# A fitted model's guesses for known or invented materials

compound; space group; functional; rms electron group velocity at EF [×10⁵ m/s]
SrHfMg₂ZnPt₂; Pmmm, No. 47; ML-r²SCAN; 4.65